Machine-learning estimates, not calculations

| Crystal | Functional | Remark | Work of separation [J/m²] |
|---|---|---|---|
| orthorhombic ZnGeN<sub>2</sub> (010) on top of trigonal GeO<sub>2</sub> (10-10) | estimated r²SCAN+rVV10 | - | 2.91 |
| B2 PrHg (110) on top of cubic SiC<sub>2</sub>N<sub>4</sub> (110) | estimated r²SCAN+rVV10 | this method failed a lab check: work of separation | 1.07 |
| cubic PdCu<sub>3</sub> (111) on top of orthorhombic ZnAs (001) | estimated r²SCAN+rVV10 | this method failed a lab check: work of separation | 1.94 |
| R-3m PtCoO2(0001) on P-3m1 HfTe2(0001) | estimated r²SCAN+rVV10 | - | 2.39 |
| P42/mnm Bi2MgO6(100) on I4/mmm Ba2ZrS4(001) | estimated r²SCAN+rVV10 | - | 1.73 |
| CsCl-type YAg (110) on top of trigonal Ti<sub>3</sub>O (0001) | estimated r²SCAN+rVV10 | - | 2.98 |
| Pm-3m MgPd(110) on Fm-3m YSe(100) | estimated r²SCAN+rVV10 | - | 1.29 |
| AlB2-type YbSi<sub>2</sub> (10-11) on top of hexagonal Ti<sub>2</sub>AlC (0001) | estimated r²SCAN+rVV10 | - | 3.55 |
| Im-3m Mo(100) on R-3m NaLuS2(10-14) | estimated r²SCAN+rVV10 | this method failed a lab check: work of separation | 1.53 |
| tetragonal MoSi<sub>2</sub> (101) on top of tetragonal MnO<sub>2</sub> (100) | estimated r²SCAN+rVV10 | this method failed a lab check: work of separation | 2.45 |
| P63/mmc Sm(0001) on I-42d ZnGeP2(101) | estimated r²SCAN+rVV10 | this method failed a lab check: work of separation | 2.38 |
| monoclinic MoO<sub>2</sub> (10-1) on top of palmierite-type Sr<sub>3</sub>V<sub>2</sub>O<sub>8</sub> (0001) | estimated r²SCAN+rVV10 | this method failed a lab check: work of separation | 0.75 |
| Pt (111)–Y<sub>2</sub>SiO<sub>5</sub> (−111) interface | estimated r²SCAN+rVV10 | this method failed a lab check: a work of adhesion's change between two substrates | 1.23 |
| CaCu5-type ThIr<sub>5</sub> (0001) on top of cubic LaH<sub>2</sub> (111) | estimated r²SCAN+rVV10 | - | 3.77 |
| hexagonal NiAs (10-11) on top of hexagonal VB<sub>2</sub> (10-11) | estimated r²SCAN+rVV10 | - | 2.68 |
| NaCl-type ThP (100) on top of cubic TiW (100) [bcc (100)] | estimated r²SCAN+rVV10 | - | 2.48 |